Estimated by a model fitted to DFT

estimated HSE06 gives the Cu_i-Cu_i pair in theta-Al2O3 a charge-neutral pair binding energy of 2.25 eV. ML-estimated HSE06 predicts that a Mn_i interstitial beside indium at an aluminum site in zinc-blende AlAs (F-43m) has an energy lowering upon pairing, In_Al(0) + Mn_i(+2) → In_Al–Mn_i(+2) of 0.08 eV. surrogate HSE06 predicts that a Ni atom at an interstitial site beside Cl in place of one N atom in wurtzite GaN (P63mc) has a binding energy of the pair in charge state +4 of -1.94 eV. ML-predicted HSE06 predicts that substitutional Al on the Zr sublattice next to a vacant Zr site in HfZrO4 (Pc) (an ordered alloy) has a binding energy for Al_Zr(0) + v_Zr(0) → Al_Zr–v_Zr(0) of 1.13 eV. ML-estimated HSE06 gives a nearest-neighbor pair of a H interstitial and Mo on the Si site in zircon, ZrSiO4 a binding energy, neutral complex from neutral partners of 1.84 eV. estimated HSE06 predicts that the P_Hf-Ti_Hf pair in monoclinic HfO2 has a fixed-charge binding energy for P_Hf(-1) + Ti_Hf(-1) → P_Hf–Ti_Hf(-2) of 0.1 eV. ML-estimated HSE06 gives Al occupying one Ge site and As substituting for O on neighbouring sites in rutile GeO2 a binding energy (positive if they attract) (Fermi level at the valence band's top) of 2.53 eV. surrogate HSE06 gives a complex of a Ba_Ga substitution and substitutional Be on the Ga sublattice in zinc-blende GaAs (F-43m) a binding energy (attraction positive) for Ba_Ga(0) + Be_Ga(-1) → Ba_Ga–Be_Ga(-1) of 0.46 eV. ML-estimated HSE06 predicts that a complex of Ag replacing a Ga atom and substitutional C on the O sublattice in beta-Ga2O3 (C2/m) has a complex binding energy, Ag_Ga(-1) + C_O(0) → Ag_Ga–C_O(-1) of 1.66 eV. surrogate HSE06 predicts that the Ge_Al-Cr_i complex in wurtzite AlN has a binding energy (positive if they attract) (Ge_Al(+1) + Cr_i(0) → Ge_Al–Cr_i(+1)) of 0.37 eV. surrogate HSE06 predicts that a complex of carbon replacing an oxygen atom and indium replacing a zirconium atom in monoclinic ZrO2 has a fixed-charge binding energy (q = +1) of 1.04 eV. surrogate HSE06 predicts that a single N interstitial with one La atom in place of a host C atom as its nearest neighbour in 4H-SiC has an energy released by the reaction La_C(-1) + N_i(-1) → La_C–N_i(-2) of 0.07 eV. estimated HSE06 gives a complex of aluminum at a tungsten site and a Ta_W substitution in 2H-WSe2 a binding energy with the Fermi level at the conduction band's bottom of -1.38 eV. estimated HSE06 predicts that B at a site normally held by Mo adjacent to interstitial Cr in 2H-MoS2 (P63/mmc) has a binding energy when E_F lies at mid-gap of 2.71 eV. ML-HSE06 gives B on Ge's site next to Be on Si's site in zinc-blende SiGe (an ordered alloy) a binding energy with pair and constituents neutral of -1.07 eV. ML-estimated HSE06 predicts that an interstitial N atom immediately neighbouring interstitial Mn in InGaZnO4 (P2/m) (an ordered alloy) has a binding energy (positive if they attract) (Mn_i(+3) + N_i(+2) → Mn_i–N_i(+5)) of -1.42 eV.